Estimates for ideal, clean interfaces

formula  method  remark  work of separation [J/m2]
cubic YB6(111)/cubic NdSe(100) interface  ML-predicted r2SCAN+rVV10  -  1.3
L12 Ni3Si(110)/β-Ta2N(10-10) interface  ML-predicted r2SCAN+rVV10  -  4.3
R-3m B6O(01-12) on P-43m Cu3TaS4(110)  ML-predicted r2SCAN+rVV10  -  1
Pnma ZrPtGe(100) on Fm-3m LiH(100)  ML-predicted r2SCAN+rVV10  this method failed a lab check: work of separation  1.2